A fitted model's guesses for possibly hypothetical materials (not first-principles results):

[ML-r²SCAN] Y4In3Se (space group P4/nmm, tetragonal): bulk elastic modulus = 64 GPa
[ML-r2SCAN+rVV10] LiSiSb5Se2S8 (space group Pc, monoclinic): hole effective mass = 1.43 m₀
[ML-HSE] HgICl (space group Cmc21, orthorhombic): predicted electronic band gap = 2.92 eV
[ML-RPBE] TaVCSe2 (space group P3m1), (11-21) surface: RPBE adsorption energy of CO = -0.86 eV
[ML-r2SCAN+rVV10] amorphous Si48Ti29B23 oxynitride with 20% N (remark: a learned potential made the glass): mass density (ρ) = 2.73 g/cc
[ML-r²SCAN] amorphous HfO2 with a largely disordered MoSr overlayer (remark: a learned potential made the glass; this method failed a lab check): EWF = 3.30 eV
[ML-r2SCAN+rVV10] amorphous Hf60Ba26C7Si7 oxide (remark: a learned potential made the glass): energy of formation from the elements = -3.52 eV atom⁻¹
[ML-r²SCAN] Ca3Rh2Ge7 (space group Cmmm, orthorhombic), (1 1 0) surface: E_vac − EF = 3.56 eV
[ML-HSE06 with spin–orbit coupling] In0.5625Ga0.4375As/Hg0.25Cd0.75S0.4375Se0.5625 on In0.5625Ga0.4375As(001) (remark: this method failed a lab check): conduction band lineup (Hg0.25Cd0.75S0.4375Se0.5625 measured from In0.5625Ga0.4375As) = -0.21 eV
[ML-r²SCAN] Ti16Sn3VO40 (space group P1, triclinic): hole effective mass = 34 m₀
[an ML model of a learned potential] Si0.48Ta0.32Al0.2O1.14N0.614 glass: mass density (ρ) = 4.62 g/cc
[ML-r²SCAN] Fe66Co15Ni14B5 glass (remark: a learned potential made the glass): mass density (ρ) = 7.91 g/cc